Surrogate-model predictions

fcc Al (100)/cubic Cu3NbS4 (100) by ML-estimated r2SCAN+rVV10 (remark: this method failed a lab check: work of separation) => ideal work of separation 1 J/m^2
hexagonal Ho (0001)/tetragonal Ta2Ni (110) by ML-estimated r2SCAN+rVV10 => ideal work of separation 4 J/m^2
P-6m2 MoC(10-10) on Immm Ti3B4(001) by ML-estimated r2SCAN+rVV10 => ideal work of separation 4.87 J/m^2
tetragonal Ir3Si (001)/rhombohedral NaNO3 (10-14) by ML-estimated r2SCAN+rVV10 (remark: this method failed a lab check: work of separation) => ideal work of separation 0.63 J/m^2
fcc Al (100)/cubic Ta3Al2C (100) by ML-estimated r2SCAN+rVV10 => ideal work of separation 3.43 J/m^2
cubic ZrN (100)/cubic LaPt2 (111) by ML-estimated r2SCAN+rVV10 => ideal work of separation 1.99 J/m^2
cubic LaB6 (111)/rhombohedral InSe (0001) by ML-estimated r2SCAN+rVV10 (remark: this method failed a lab check: work of separation) => ideal work of separation 0.37 J/m^2
hexagonal Ti (0001)/orthorhombic BiVO4 (001) by ML-estimated r2SCAN+rVV10 (remark: this method failed a lab check: work of separation) => ideal work of separation 4.24 J/m^2